| crystal | symmetry | functional | width of hyperbolic range [eV] |
|---|---|---|---|
| YAlZn4 | P6/mmm | ML-r²SCAN | 0.000 |
| NiRhCo | Imm2 | ML-r²SCAN | 0.000 |
| SrPt3Al7 | R-3c | ML-r²SCAN | 0.000 |
| YMg2P2 | P3 | ML-r²SCAN | 0.727 |
| Zn2AlPd2 | Cmc2_1 | ML-r²SCAN | 0.000 |
| ScIrZnGa | I-4m2 | ML-r²SCAN | 0.000 |
| NbPd2Pt3 | P2_1/m | ML-r²SCAN | 0.000 |
| Sc4Te3Co | Imm2 | ML-r²SCAN | 0.000 |
| Ti4VIn4 | I4/m | ML-r²SCAN | 0.000 |
| ZrWAl | Pnma | ML-r²SCAN | 0.000 |
| SmRhSi3 | I4mm | ML-r²SCAN | 0.000 |
| Sc4Ni3Al16 | Cmme | ML-r²SCAN | 0.000 |